interface between a-Hf0.6Nb0.4O2.2 and 4H-SiC
functional: ML-r2SCAN with hybrid band edges
remark: a learned potential made the glass; this method failed a lab check
electron barrier: 0.10 eV

Zr-terminated orthorhombic perovskite-structured CaZrO3(010) covered by Tl(0001)
functional: ML-r2SCAN+rVV10 with HSE06 band edges
electron barrier: 1.99 eV